compound; symmetry; case; functional; surface energy [J/m2]
(001)-oriented AlB12Ru3W9Y3 surface; Pm; -; ML-r2SCAN; 2.4
(101)-oriented O4RuSi surface; I4_1/a; -; ML-r2SCAN; 1.3
(11-2)-oriented Ba2GeNi8 surface; P1; -; ML-r2SCAN; 1.1
(10-14)-oriented AuB2Cs2 surface; R-3m; -; ML-r2SCAN+rVV10; 0.2
(20-21)-oriented InNOZn surface; P3m1; -; ML-r2SCAN+rVV10; 1.6
(100)-oriented CdMgO6TeZn surface; Pna2_1; -; ML-r2SCAN+rVV10; 1.3
(0001)-oriented As2Cu5Mn3 surface; R-3m; -; ML-r2SCAN; 0.9
(11-20)-oriented Cs8O7Tl2 surface; R3; -; ML-r2SCAN; 0.3
Sr2SnSiTe4; Cm; (101) surface; ML-r2SCAN+rVV10; 0.4
Sr2ZnBiP; P21/m; (10-1) surface; ML-r2SCAN+rVV10; 0.6
(10-1)-oriented SiBCNH3Cl5 surface; P2_1/m; -; ML-r2SCAN+rVV10; 0.1
NiAg; R-3m; (0001) surface; ML-r2SCAN; 1.0
(012)-oriented Al3Rh2 surface; Immm; -; ML-r2SCAN; 1.7
SrPb2Sb2; R-3m; (10-14) surface; ML-r2SCAN; 0.3
(010)-oriented La3S8Y4 surface; C2/m; -; ML-r2SCAN+rVV10; 0.8
(111)-oriented C3H3NOS2 surface; P2_1/c; -; ML-r2SCAN; 0.1